Values estimated by a neural network for possibly hypothetical materials (not calculations).

With ML-HSEsol, we obtain for ordered Al0.875Ga0.125P (F-43m, No. 216) an estimated bandgap of 2.25 eV.